These calculated values have been blurred a little, so none is exact

monoclinic ZrO2, Cl on O's site next to F on O's site; approximate HSE06; binding energy (positive if they attract) (Cl_O(0) + F_O(0) → Cl_O–F_O(0)) 0.23 eV
hexagonal La2O3, Si replacing a La atom beside F at an O site; approximate HSE06 (remark: some electrons of F_O–Si_La(-5) may be the host's own; F_O–Si_La(-5) may not be converged; the host may rearrange around F_O–Si_La(-5)); binding energy (positive if they attract) (F_O(-1) + Si_La(-1) + 3 e⁻ → F_O–Si_La(-5)) 2.85 eV
diamond-cubic Ge [Fd-3m], Sb on Ge's site next to interstitial H; approximate HSE06; binding energy (positive if they attract) (between neutral defects) 1.15 eV
rock-salt MgO, single Ti atom replacing Mg paired with Na at a site normally held by Mg at nearest-neighbour distance; approximate HSE06; binding energy in the neutral charge state 5.64 eV
silicon, substitutional Ga on the Si site paired with substitutional B on the Si site at nearest-neighbour distance; approximate HSE06; defect-pair binding energy for B_Si(-1) + Ga_Si(-1) + 2 h⁺ → B_Si–Ga_Si(0) 0.24 eV
monoclinic HfO2, V_Hf vacancy next to an O vacancy; approximate HSE06 (remark: v_Hf–v_O(-4) may not be converged; v_Hf(-4) may not be converged); binding energy (positive if they attract) (v_Hf(-4) + v_O(0) → v_Hf–v_O(-4)) 0.06 eV
wurtzite ZnO, 1NN complex of one Cu atom in place of a host Zn atom with the Si-on-Zn substitution; approximate HSE06; binding energy (positive if they attract) (between neutral defects) 1.37 eV
HfZrO4 [Pc], interstitial O paired with interstitial O, an ordered alloy; approximate HSE06 (remark: O_i–O_i(-4) may not be converged); energy lowering upon pairing, O_i(-2) + O_i(-2) → O_i–O_i(-4) 0.5 eV
w-AlN, Be_Al-H_i pair; approximate HSE06; energy released by the reaction Be_Al(-1) + H_i(-1) → Be_Al–H_i(-2) -0.4 eV
InGaZnO4 [P2/m], Hf_In-Sn_In complex, an ordered alloy; approximate HSE06; binding energy associated with Hf_In(+1) + Sn_In(+1) → Hf_In–Sn_In(+2) -0.46 eV
β-Si3N4, C on the Si sublattice and Ti on the Si sublattice side by side; approximate HSE06; energy lowering upon pairing, C_Si(0) + Ti_Si(-1) → C_Si–Ti_Si(-1) 0.23 eV
α-Al2O3 [R-3c], interstitial O beside a Cl_O substitution; approximate HSE06; neutral complex dissociation energy 4.27 eV
α-quartz SiO2, C_O-Sn_Si complex; approximate HSE06; equilibrium binding energy at mid-gap 0.51 eV
bixbyite Sc2O3, H interstitial paired with a single Mg atom replacing Sc at nearest-neighbour distance; approximate HSE06; binding energy for all-neutral constituents 5.37 eV
wurtzite GaN, C-on-Ga substitution paired with a single Sc atom replacing Ga at nearest-neighbour distance; approximate HSE06; charge-neutral pair binding energy 0.24 eV
4H-SiC, vacancy left by a missing Si atom immediately neighbouring O at a site normally held by C; approximate HSE06 (remark: v_Si can rearrange into a lower defect); stabilization energy of the pair in O_C(0) + v_Si(-2) → O_C–v_Si(-2) 4.87 eV
rhombohedral LaAlO3, nearest-neighbor pair of substitutional N on the O sublattice and a N_O substitution; approximate HSE06 (remark: the host may rearrange around N_O(+2)); association energy for N_O(0) + N_O(+2) → N_O–N_O(+2) 3.03 eV
2H-WS2 [P63/mmc], complex of the sulfur vacancy and a vacancy on the tungsten site; approximate HSE06 (remark: a lower state of v_S–v_W(-1) may be missing); binding energy for v_S(0) + v_W(-1) → v_S–v_W(-1) 1.76 eV
wurtzite BeO [P63mc], V_O-V_O complex; approximate HSE06; binding energy for v_O(-1) + v_O(0) → v_O–v_O(-1) 0.78 eV
hafnon, HfSiO4, F substituting for O paired with one H atom in an interstitial position at nearest-neighbour distance; approximate HSE06 (remark: the host may rearrange around F_O–H_i(-2); the host may rearrange around F_O(-1)); pair binding energy at total charge -2 -0.22 eV
cubic In2O3, nearest-neighbour configuration of N at a site normally held by O and one F atom in place of a host O atom; approximate HSE06; association energy for F_O(+1) + N_O(-1) → F_O–N_O(0) 0.69 eV
β-Ga2O3, Al on Ga's site next to a vacancy of O; approximate HSE06 (remark: Al_Ga–v_O(+2) has rearranged away from the named sites); binding energy with the Fermi level at the host's own trapped hole's level 0.25 eV
anatase TiO2, N on the O sublattice with Al substituting for Ti as its nearest neighbour; approximate HSE06; fixed-charge binding energy for Al_Ti(-1) + N_O(+2) → Al_Ti–N_O(+1) 0.95 eV
bulk hexagonal BN, magnesium in place of one boron atom next to a vacancy on the boron site; approximate HSE06 (remark: Mg_B–v_B(-3) may not be converged; Mg_B–v_B can rearrange into a lower defect; v_B can rearrange into a lower defect); binding energy of the pair in charge state -3 0.43 eV